Surrogate-model predictions

polar orthorhombic HfO2, F_O-N_i pair by ML-HSE06 => binding energy (Fermi level at the conduction band's bottom) 0.93 eV
wurtzite AlN, Sb on Al's site next to Ti on Al's site by ML-predicted HSE06 => binding energy (positive if they attract) (Sb_Al(+2) + Ti_Al(0) → Sb_Al–Ti_Al(+2)) 0.14 eV
zinc-blende ZnTe, Be at a site normally held by Zn and a single Ga atom replacing Zn on neighbouring sites by ML-HSE06 => neutral complex dissociation energy 0.11 eV
InGaZnO4 (P2/m), boron replacing a zinc atom next to substitutional iron on the gallium sublattice, an ordered alloy by surrogate HSE06 => stabilization energy of the pair in B_Zn(+1) + Fe_Ga(-1) → B_Zn–Fe_Ga(0) 0.58 eV
silicon, N on Si's site next to interstitial Na by ML-estimated HSE06 => binding energy at E_F = the conduction band's bottom 1.16 eV
wurtzite GaN (P63mc), nearest-neighbor pair of an yttrium atom occupying a gallium site and manganese on the gallium site by estimated HSE06 => pair binding energy at total charge +2 0.22 eV
3C-SiC (F-43m), nearest-neighbour configuration of one Cu atom in an interstitial position and the Li_i defect by ML-HSE06 => pair binding energy at total charge +2 -0.13 eV
cubic CdTe, nearest-neighbor pair of Na substituting for Cd and substitutional Cu on the Cd sublattice by surrogate HSE06 => binding energy for E_F pinned at the valence band's top 0.11 eV
zinc-blende GaAs, complex of a vacancy left by a missing As atom and the Sc-on-Ga substitution at nearest-neighbour separation by estimated HSE06 => charge-neutral pair binding energy 0.71 eV
hafnon, HfSiO4, complex of a La atom occupying a Hf site and Mg replacing a Hf atom by ML-estimated HSE06 => fixed-charge binding energy (q = -3) -0.52 eV
diamond, Ga on C's site next to Ge on C's site by estimated HSE06 => neutral binding energy -0.82 eV
BN (F-43m), first-neighbour pair formed by H at an interstitial site and one Mn atom in an interstitial position by ML-HSE06 => binding energy for all-neutral constituents 2.98 eV
MgO (Fm-3m), Zr on Mg's site next to a vacancy of Mg by ML-predicted HSE06 => binding energy (positive if they attract) (Zr_Mg(+1) + v_Mg(-2) → Zr_Mg–v_Mg(-1)) 1.15 eV
β-Si3N4, C on Si's site next to interstitial Be by estimated HSE06 => energy lowering upon pairing, C_Si(-4) + Be_i(0) → C_Si–Be_i(-4) 3.55 eV
β-Ga2O3, complex of one Cr atom in an interstitial position and N occupying one O site at nearest-neighbour separation by ML-HSE06 => binding energy associated with N_O(+1) + Cr_i(+3) → N_O–Cr_i(+4) -0.43 eV
diamond-cubic Ge, Al at a site normally held by Ge as a nearest neighbour of a single Ge interstitial by ML-HSE06 => binding energy (positive if they attract) (between neutral defects) 1.39 eV
zinc-blende ZnS, first-neighbour pair formed by Ca occupying one Zn site and the K interstitial by estimated HSE06 => binding energy (positive if they attract) (between neutral defects) 0.2 eV
zinc-blende SiGe, complex of N in place of one Si atom and substitutional P on the Si sublattice, an ordered alloy by estimated HSE06 => neutral complex dissociation energy 0.93 eV
HfZrO4 (Pc), B_Zr substitution paired with substitutional Mg on the Hf sublattice, an ordered alloy by ML-estimated HSE06 => fixed-charge binding energy (q = +1) 1.63 eV
alpha-quartz SiO2 (P3221), B on the Si sublattice immediately neighbouring Te on the O sublattice by ML-predicted HSE06 => binding energy (positive if they attract) (B_Si(0) + Te_O(+1) → B_Si–Te_O(+1)) 3.89 eV
2H-WS2 (P63/mmc), complex of a Ti_W substitution and a vacant W site by ML-predicted HSE06 => fixed-charge binding energy (q = 0) 0.81 eV
bulk 2H-MoS2, nearest-neighbor pair of a F atom at an interstitial site and an As_S substitution by ML-predicted HSE06 => binding energy (attraction positive) for As_S(0) + F_i(-1) + h⁺ → As_S–F_i(0) 0.34 eV
monoclinic ZrO2, Zn at a site normally held by Zr directly beside Y substituting for Zr by surrogate HSE06 => pair binding energy (Y_Zr(0) + Zn_Zr(+1) → Y_Zr–Zn_Zr(+1)) 1 eV
orthorhombic Si2N2O, In_Si-Ta_Si complex by ML-estimated HSE06 => binding energy for In_Si(0) + Ta_Si(+1) → In_Si–Ta_Si(+1) 0.38 eV